These calculated values have been blurred a little, so none is exact.

Property: bulk-to-interface segregation energy ΔE$_{seg}$ (In$_{0.5}$Al$_{0.5}$P bulk reference); system: B replacing Al, Ga or In at the interface of In$_{0.5}$Al$_{0.5}$P grown on (001) In$_{0.5}$Ga$_{0.5}$P (1.55×10¹⁴ atoms/cm²); approximate HSE06 value: -0.2 eV.
The approximate r2SCAN+rVV10 with HSE06 band edges value of the valence band step from the top layer to the bottom layer for the SnSe$_2$/SnS vdW heterojunction (remark: unreliable, as it has next to no gap; this method failed a lab check: barrier for holes) is about 0.47 eV.
For the energy change on segregation from the bulk of the P_Si defect at film site 1 of Si/a-Ti$_{0.50}$Si$_{0.50}$ interface sample 7 (coordination environment: 3 Ti, 2 Si), approximate HSE06 + SOC yields about -0.99 eV.
Within approximate r²SCAN, the metastable (+1/+2) charge transition level above the VBM for a $\mathrm{Ba_{Hf}}$-$\mathrm{V_{O}}$ pair in monoclinic HfO$_2$ (remark: the host may rearrange around Ba_Hf–v_O(+2); a lower state of Ba_Hf–v_O(+2) may be missing) comes to about 0.92 eV.
